Surrogate-model predictions

P63/mmc CrSb(10-10) on P-3m1 CaMg2As2(10-11) was studied in ML-r2SCAN+rVV10 (remark: this method failed a lab check: work of separation), where its ideal work of separation (W_sep) equals 0.52 J/m^2.
cubic LaNi2(111) on bcc Ta(111) was studied in ML-r2SCAN+rVV10, where its ideal work of separation (W_sep) equals 3.42 J/m^2.
fcc Ag(111) on hexagonal Na3P(10-10) was studied in ML-r2SCAN+rVV10 (remark: this method failed a lab check: work of separation), where its ideal work of separation (W_sep) equals 0.64 J/m^2.
cubic K2PtCl6(110) on tetragonal AgInSe2(101) was studied in ML-r2SCAN+rVV10, where its ideal work of separation (W_sep) equals 0.21 J/m^2.